# Machine-learning estimates (not simulated directly)

CVO4 (space group P21) by ML-r²SCAN+U shifted to the HSE06 gap → direct-transition absorption coefficient α(589 nm) 0.0 per μm
Li4MoO2N2 (space group P-1) by ML-r²SCAN shifted to the HSE06 gap → direct-transition absorption coefficient α(589 nm) 0.0 per μm